Learned estimates of DFT results for known or invented materials (not first-principles results).

At the ML-r2SCAN and HSE06 level, manganese germanium diarsenide [Pna2_1] shows an electronic part of the relative permittivity (εel) of 10.9. At the ML-r2SCAN+rVV10 level, a CaPtO3(011) [Cmcm]/TeO2(101) [P4_12_12] stack (remark: this method failed a lab check) shows an ideal work of separation of 1.34 J m-2. At the ML-DFT-r2SCAN level, calcium imide [I4mm] shows a me* of 0.56 mₑ. According to ML-DFT-r2SCAN, Te-Al-Se-Si glass (23 at.% Al, 7 at.% Se and 3 at.% Si, balance Te) (remark: a learned potential made the glass) has a static relative permittivity of 17.7. According to an ML model of a learned potential, Te-Sb glass (12 at.% Sb, balance Te) has a ρ of 6.03 g/cm^3. At the ML-DFT-r2SCAN level, Ni5AgGa4 [P4/mmm] shows a ħω_p of 6.01 eV. According to ML-r2SCAN+U+rVV10, Na2PbMnCl6 [R3] has a hole effective mass of 4.0 mₑ. At the ML-DFT-r2SCAN level, the (010) surface of KZnTaO4 [Pnma] shows a surface energy of 0.55 J m-2. At the ML-r2SCAN with HSE06 band edges level, the V2Ga5/diamond(110) interface (remark: this method failed a lab check) shows an n-type SBH of 4.29 eV. According to ML-r2SCAN+rVV10, Au(001) on Na2O(111) (antifluorite structure) (remark: this method failed a lab check) has an ideal work of separation of 0.69 J m-2. According to ML-r2SCAN+rVV10 with HSE06 band edges, Be(0001) [P6_3/mmc] on top of SnO(001) [P4/nmm] (remark: this method failed a lab check) has an n-type SBH of -0.10 eV. At the ML-r2SCAN+rVV10 level, Si-Zn-B-O glass (cation ratio Si:Zn:B = 79:14:7) (remark: a learned potential made the glass) shows a Young's modulus (Y) of 58 GPa. According to ML-DFT-r2SCAN, P-Fe-Si glass (43 at.% Fe and 9 at.% Si, balance P) (remark: a learned potential made the glass) has a ΔEf of -0.16 eV per atom. According to ML-r2SCAN+rVV10, C4H12B10O4 [P-1] has an enthalpy of formation of -0.48 eV per atom. According to ML-r2SCAN+rVV10, monolayer phosphorene on Hf(10-10) has an energy per unit area to separate the interface into unrelaxed slabs of 5.69 J m-2. According to ML-DFT-r2SCAN, Zn5MgBa8 [I-4] has an enthalpy of formation of -0.10 eV per atom. At the ML-DFT-r2SCAN level, Zn2BiTeO8 [Cmmm] shows a shear modulus of elasticity of 62 GPa. According to ML-DFT-r2SCAN, SiMn3N [P4mm] has a predicted E_gap of 0.00 eV. According to ML-r2SCAN+rVV10, a Cs2PtC2(10-10) [P-3m1]/W2C(010) [Pbcn] stack (remark: this method failed a lab check) has an ideal work of separation of 0.78 J m-2. According to ML-r2SCAN on a learned potential's paths, vacancy-mediated copper self-diffusion in CuPF7 [Imma] (ion charge: 2, path: the easiest) has a diffusion barrier of 1.34 eV. According to ML-DFT-r2SCAN, RhPd3Mg2 [P6_3/mmc] has a predicted E_gap of 0.00 eV. According to ML-DFT-r2SCAN, Co2Pr2GeN [Immm] has a shear modulus of elasticity of 42.5 GPa. According to ML-DFT-r2SCAN, Al2Ti4CO [P-3m1] has a shear modulus of elasticity of 115 GPa. According to ML-DFT-r2SCAN, the (110) surface of CoPt3 [Pbcn] has a surface energy of 1.94 J m-2.